Machine-learning estimates, not calculations

formula & symmetry & system & method & result \\
\hline
HfZrO4 & Pc & gallium–sulfur defect pair (Ga_{Hf}–S_{O}), long-range-ordered alloy & ML-HSE06 & binding energy for Fermi energy at mid-gap (isolated defects minus complex) 1.15 eV \\
zinc-blende ZnS & F-43m & silver–silicon defect pair (Ag_{Zn}–Si_{Zn}) & ML-predicted HSE06 & binding energy for neutral defects (isolated defects minus complex) 2.28 eV \\
4H-SiC & P63mc & Cl on C's site next to O on C's site & estimated HSE06 & binding energy for (Cl_{C}-O_{C}) (q = 0) from Cl_{C} (q = 0) + O_{C} (q = 0) (isolated defects minus complex) 1.25 eV \\
monoclinic Ga2O3 & - & oxygen–oxygen defect pair (O_{Ga}–O_{Ga}) & surrogate HSE06 & binding energy for (O_{Ga}-O_{Ga}) (q = +2) from O_{Ga} (q = +1) + O_{Ga} (q = +1) (isolated defects minus complex) 1.3 eV \\
monoclinic ZrO2 & P21/c & arsenic–nitrogen defect pair (As_{O}–N_{O}) & ML-predicted HSE06 & binding energy for (As_{O}-N_{O}) (q = +4) from As_{O} (q = +5) + N_{O} (q = -1) (isolated defects minus complex) 2.97 eV \\
wurtzite GaN & - & copper–scandium defect pair (Cu_{Ga}–Sc_{Ga}) & ML-predicted HSE06 & binding energy for (Cu_{Ga}-Sc_{Ga}) (q = -2) from Cu_{Ga} (q = -2) + Sc_{Ga} (q = 0) (isolated defects minus complex) 0.08 eV \\
cassiterite (SnO2) & - & calcium–hydrogen defect pair (Ca_{Sn}–H_{i}) & ML-HSE06 & binding energy for (Ca_{Sn}-H_{i}) (q = 0) from Ca_{Sn} (q = -1) + H_{i} (q = +1) (isolated defects minus complex) 1.13 eV \\
ceria (CeO2) & Fm-3m & interstitial sodium atom next to an interstitial vanadium atom & ML-predicted HSE06 & binding energy for (Na_{i}-vanadium_{i}) (q = 0) from Na_{i} (q = +1) + vanadium_{i} (q = -1) (isolated defects minus complex) 0.47 eV \\